Values estimated by a neural network for possibly hypothetical materials (not first-principles results)

We ran ML-r2SCAN on Y5Mn2Zr5 (C2/m) and found that its plasma energy is 1.81 eV. We ran ML-r2SCAN on amorphous Si0.67Al0.33O1.57N0.17 (remark: a learned potential made the glass) and found that its formation energy per atom (ΔE_f) is -2.74 eV per atom. We ran ML-r2SCAN on the (111) surface of YZn (Pm-3m) and found that its vacuum work function is 3.21 eV. We ran an ML model of the study of adsorption in HSE06+D4 (starting from r2SCAN's structures) on the (100) surface of YAl4In2Ga9Ru (Pm-3m) and found that its E_ads(S) from HSE06+D4 is -1.61 eV. We ran ML-r2SCAN+rVV10 on hexagonal tantalum diboride (0001) deposited on tetragonal CaZnF4(101) (remark: this method failed a lab check) and found that its W_sep is 1.71 J m-2. We ran ML-r2SCAN on Zn3AgGe3Rh (P1) and found that its plasma energy is 3.74 eV. When P63/mmc NiAs(10-11) on F-43m BN(110) is calculated with ML-r2SCAN+rVV10 with HSE06 band edges (remark: this method failed a lab check), the Φ_Bn is 2.91 eV. We ran ML-r2SCAN on the Cu host with Br solute at T = 600 K and found that its free energy of grain boundary segregation is -1.13 eV.